ML estimates for real and hypothetical materials (not first-principles results).

According to ML-r²SCAN+rVV10, zirconium palladium gallium antimonide (Zr2Pd2GaSb) (space group No. 122) (temperature: 300) has a r2SCAN-BTE orientationally averaged lattice thermal conductivity at 300 K in the isotopically pure limit of 12.0 W m⁻¹ K⁻¹.
At the ML-DFT-r2SCAN level, Ag2ZnSiS4 (space group No. 33) shows a r2SCAN-BTE orientationally averaged lattice thermal conductivity at 300 K in the isotopically pure limit of 0.70 W m⁻¹ K⁻¹.